Mg4H6HgN8S2 (space group P21/c) was studied in ML-r2SCAN+rVV10, where its m*_DOS (electrons) equals 0.73 mₑ.